# Neural-network predictions for known or invented materials (not calculations)

high-temperature clinopyroxene LiCrSi2O6 | ML-r²SCAN+U+rVV10 | bulk modulus B 131 GPa
CaHfO3/Na0.5K0.5NbO3 heterostructure grown on KTaO3(001) | an ML model of a dielectric-dependent hybrid + SOC (remark: this method failed a lab check) | CBM of K0.5Na0.5NbO3 relative to CaHfO3 -3.26 eV
monolayer PbI2 on Pb(111) | ML-r²SCAN+rVV10 with HSE06 band edges (remark: this method failed a lab check) | electron barrier height -0.30 eV
ML ZrS3/Zn(10-10) | ML-r²SCAN+rVV10 | work per unit area to rigidly separate the interface 0.38 J/m²
D03 LaMg3(110)/α-Bi2Ti4O11(201) stack | ML-r²SCAN+rVV10 with HSE06 band edges (remark: this method failed a lab check) | electron barrier height 0.24 eV
Zn-Sn-Mg-O glass (cation ratio Zn:Sn:Mg = 58:28:14) | ML-DFT (r2SCAN) (remark: a learned potential made the glass) | static relative permittivity εr 13.6
thorium copper phosphide (ThCu2P2) (space group P-3m1), 300 K | ML-DFT (r2SCAN) | monoisotopic lattice thermal conductivity 7.0 W/m·K
amorphous Ti74Ni7P12C7 | ML-DFT (r2SCAN) (remark: a learned potential made the glass) | formation energy E_f -0.42 eV/atom
CaLi2SiS4 (space group I222) | ML-DFT (r2SCAN) (remark: without LO-TO splitting) | ω_max(Γ) 526 cm⁻¹
MgScNb18Zn4Ga15 (space group C2) | ML-DFT (r2SCAN) | predicted electronic band gap 0.00 eV
Mn-Cu compound Mn6Cu7 (space group R-3m), (01-18) surface | ML-DFT (r2SCAN) | vacuum work function 4.20 eV
Cu-Zn-Al compound CuZnAl4 (space group P4/mmm) | ML-DFT (r2SCAN) | electron-phonon resistivity at 300 K 6.1 μΩ cm
TiB/O-terminated diamond(111) | ML-DFT (r2SCAN) | interfacial energy per unit area (γ_int) -6.04 J/m²
rutile-structured TiO2(100)/Li(110) interface | ML-r²SCAN+rVV10 (remark: this method failed a lab check) | interfacial work of separation 1.78 J/m²
hafnium zirconium sulfide (Hf3ZrS8) (space group R-3m), hafnium-site niobium | ML-DD-RSH-CAM (remark: further charges may be stable) | (+1/0) level relative to the valence band maximum 1.04 eV
β-Ga1.25Al0.75O3/β-Ga0.5Al1.5O3 heterostructure grown on β-Ga2O3(−201) | an ML model of a dielectric-dependent hybrid + SOC (remark: this method failed a lab check) | VBM of β-Al0.75Ga1.25O3 relative to β-Al1.5Ga0.5O3 0.25 eV
InN/Ga0.875In0.125N heterostructure grown on In0.25Ga0.75N(10−10) | ML-HSE06 + SOC (remark: this method failed a lab check) | CBM of In0.125Ga0.875N relative to InN 0.80 eV
Sc-terminated ScB2(11−21)/Pd(111) interface | ML-r²SCAN+rVV10 (remark: this method failed a lab check) | interfacial work of separation 3.64 J/m²
TiCu2Al/Ga2AsP(001) | ML-DFT (r2SCAN) | interfacial energy per unit area (γ_int) 0.84 J/m²
Nd2O2(SO4) (space group C2/c), (010) surface | ML-r²SCAN+rVV10 | surface energy per unit area 1.02 J/m²
Si21.9Ta9.3Y3.1O53.9N11.8 glass | ML-hybrid DFT (HSE06) (remark: a learned potential made the glass) | predicted bandgap with tail states 3.87 eV
Pb0.5Ba0.5ZrO3/Pb0.5Sr0.5HfO3 heterostructure grown on Ba0.5Sr0.5Hf0.75Sn0.25O3(001) | an ML model of a dielectric-dependent hybrid + SOC (remark: this method failed a lab check) | CBM of Sr0.5Pb0.5HfO3 relative to Ba0.5Pb0.5ZrO3 0.21 eV
Sr-Ag-Au compound Sr3Ag2Au3 (space group Cmcm), Ag/Au site exchange, charge: 0 | ML-DFT (r2SCAN) | energy cost of swapping two nearby atoms 0.10 eV
CdTa2O6 (space group P42212) | ML-r²SCANh | static dielectric constant κ 55.7